1. Ca-Lu-Si-O-N glass (cation ratio Ca:Lu:Si = 64:26:10, N/(N+O) = 0.5): ML-r2SCAN+rVV10 (remark: a learned potential made the glass) mass per unit volume 4.63 g/cm^3
2. W(100)–monolayer MoSe2 interface: ML-r2SCAN+rVV10 with HSE06 band edges (remark: this method failed a lab check) n-type SBH 0.77 eV
3. K4In7Ru (P63/mmc): ML-r2SCAN electron-phonon resistivity at 300 K 94 μΩ·cm
4. amorphous SiO2/HfO2 with an oxide layer of 75% V and 25% Y: ML-r2SCAN (remark: a learned potential made the glass; this method failed a lab check; the HfO2 is largely crystalline) threshold voltage shift -0.224 V